Machine-learning estimates, not calculations

At the surrogate r²SCAN+rVV10 level, Cmcm LaRh(111) on top of I4/mmm In(001) shows a work per unit area to separate the interface into two free surfaces of 1.89 J/m^2.

At the surrogate r²SCAN+rVV10 level, Pca2<sub>1</sub> HfO<sub>2</sub>(110) on top of P-43m Cu<sub>3</sub>NbSe<sub>4</sub>(110) shows a work per unit area to separate the interface into two free surfaces of 0.87 J/m^2.

According to surrogate r²SCAN+rVV10, Cmcm CrB(010) on top of Fm-3m Al(111) has a work per unit area to separate the interface into two free surfaces of 4.31 J/m^2.

According to surrogate r²SCAN+rVV10, C2/m Ni<sub>3</sub>Sn<sub>4</sub>(20-1) on top of Immm Nb<sub>3</sub>B<sub>4</sub>(001) has a work per unit area to separate the interface into two free surfaces of 3.6 J/m^2.

According to surrogate r²SCAN+rVV10, I4/mmm VNi3(101) on P63/mmc NiSb(0001) has a work per unit area to separate the interface into two free surfaces of 4.49 J/m^2.

At the surrogate r²SCAN+rVV10 level, Fd-3m ScNi<sub>2</sub>(111) on top of P6<sub>3</sub>/mmc La(0001) shows a work per unit area to separate the interface into two free surfaces of 3.07 J/m^2.

At the surrogate r²SCAN+rVV10 level, I4<sub>1</sub>md NbAs(001) on top of R-3m RbHoO<sub>2</sub>(10-11) (remark: this method failed a lab check: work of separation) shows a work per unit area to separate the interface into two free surfaces of 1.37 J/m^2.

At the surrogate r²SCAN+rVV10 level, Im-3m Li(100) on top of I4/mmm Ca<sub>2</sub>ZnN<sub>2</sub>(001) (remark: this method failed a lab check: work of separation) shows a work per unit area to separate the interface into two free surfaces of 1.34 J/m^2.

At the surrogate r²SCAN+rVV10 level, P6<sub>3</sub>/mmc AuSn(0001) on top of R-3m RbHoO<sub>2</sub>(10-14) (remark: this method failed a lab check: work of separation) shows a work per unit area to separate the interface into two free surfaces of 0.8 J/m^2.

At the surrogate r²SCAN+rVV10 level, I4/mmm Mn<sub>2</sub>Au(001) on top of Ccce AuSn<sub>4</sub>(010) shows a work per unit area to separate the interface into two free surfaces of 2.48 J/m^2.

At the surrogate r²SCAN+rVV10 level, Pd(001) on VSi-ended V3Si(001) (A15 structure) (remark: this method has passed no lab check, and failed one on pairs that react) shows a reversible work per unit area to separate the interface into two free surfaces of 4.64 J/m^2.

At the surrogate r²SCAN+rVV10 level, Pm-3m TiIr<sub>3</sub>(111) on top of Pm-3m VTc(111) shows a work per unit area to separate the interface into two free surfaces of 4.86 J/m^2.

At the surrogate r²SCAN+rVV10 level, P6<sub>3</sub>/mmc Ru(0001) on top of Im-3m Li(111) shows a work per unit area to separate the interface into two free surfaces of 2.44 J/m^2.

At the surrogate r²SCAN+rVV10 level, Pm-3m HfRu(110) on I41/amd GdVO4(100) (remark: this method failed a lab check: work of separation) shows a work per unit area to separate the interface into two free surfaces of 2.01 J/m^2.

According to surrogate r²SCAN+rVV10, Fm-3m VN(100) on top of P6/mmm ScB<sub>2</sub>(10-11) has a work per unit area to separate the interface into two free surfaces of 2.46 J/m^2.

At the surrogate r²SCAN+rVV10 level, I4/mmm WSi<sub>2</sub>(110) on top of Pm-3m NdCd(100) shows a work per unit area to separate the interface into two free surfaces of 3.08 J/m^2.

At the surrogate r²SCAN+rVV10 level, Fm-3m VN(100) on Fm-3m ZrN(100) shows a work per unit area to separate the interface into two free surfaces of 1.82 J/m^2.

At the surrogate r²SCAN+rVV10 level, the Ti-terminated orthorhombic perovskite-structured CaTiO<sub>3</sub>(010)–Mg(0001) interface (remark: this method failed a lab check: a work of adhesion's change between two substrates) shows a reversible work per unit area to separate the interface into two free surfaces of 1.19 J/m^2.

At the surrogate r²SCAN+rVV10 level, P6<sub>3</sub>/mmc Ru(0001) on top of Cmc2<sub>1</sub> MoP<sub>2</sub>(111) shows a work per unit area to separate the interface into two free surfaces of 3.88 J/m^2.

At the surrogate r²SCAN+rVV10 level, I-42d CuBSe<sub>2</sub>(110) on top of P-3m1 MgAl<sub>2</sub>C<sub>2</sub>(0001) shows a work per unit area to separate the interface into two free surfaces of 0.61 J/m^2.

According to surrogate r²SCAN+rVV10, Fd-3m HfW2(111) on P63mc GaN(10-10) (remark: this method failed a lab check: work of separation) has a work per unit area to separate the interface into two free surfaces of 3.61 J/m^2.

According to surrogate r²SCAN+rVV10, Fm-3m Al(110) on Pnma GdScO3(110) (remark: this method failed a lab check: work of separation) has a work per unit area to separate the interface into two free surfaces of 1.47 J/m^2.

At the surrogate r²SCAN+rVV10 level, Pm-3m YPd<sub>3</sub>(100) on top of I4/mcm Mo<sub>2</sub>B(211) shows a work per unit area to separate the interface into two free surfaces of 3.76 J/m^2.

According to surrogate r²SCAN+rVV10, P-6m2 WC(10-10) on top of Fd-3m MgRh<sub>2</sub>O<sub>4</sub>(110) (remark: this method failed a lab check: work of separation) has a work per unit area to separate the interface into two free surfaces of 2.96 J/m^2.

According to surrogate r²SCAN+rVV10, P42/mnm V8N(100) on I4/mcm BaTe2(100) (remark: this method failed a lab check: work of separation) has a work per unit area to separate the interface into two free surfaces of 2.53 J/m^2.

According to surrogate r²SCAN+rVV10, P2<sub>1</sub>3 PdGa(100) on top of Pnma CoB(001) has a work per unit area to separate the interface into two free surfaces of 3.71 J/m^2.

At the surrogate r²SCAN+rVV10 level, P6/mmm YB<sub>2</sub>(10-10) on top of R-3m KBiS<sub>2</sub>(11-20) (remark: this method failed a lab check: work of separation) shows a work per unit area to separate the interface into two free surfaces of 1.58 J/m^2.

According to surrogate r²SCAN+rVV10, Fm-3m Ag(110) on Pm-3m SrTiO3(100) (remark: this method failed a lab check: work of separation) has a work per unit area to separate the interface into two free surfaces of 1.05 J/m^2.

At the surrogate r²SCAN+rVV10 level, Pm-3n V3Sb(110) on Pm-3m YAg(110) shows a work per unit area to separate the interface into two free surfaces of 3.26 J/m^2.

According to surrogate r²SCAN+rVV10, Fd-3m HfMo<sub>2</sub>(100) on top of Pm-3m Sr<sub>3</sub>BiN(100) (remark: this method failed a lab check: work of separation) has a work per unit area to separate the interface into two free surfaces of 2.06 J/m^2.

At the surrogate r²SCAN+rVV10 level, P6<sub>3</sub>/mmc Os(10-11) on top of Fm-3m PbS(100) (remark: this method failed a lab check: work of separation) shows a work per unit area to separate the interface into two free surfaces of 2.27 J/m^2.

According to surrogate r²SCAN+rVV10, C2/m Ni<sub>3</sub>Sn<sub>4</sub>(20-1) on top of Cmce LaOS(111) (remark: this method failed a lab check: work of separation) has a work per unit area to separate the interface into two free surfaces of 1.34 J/m^2.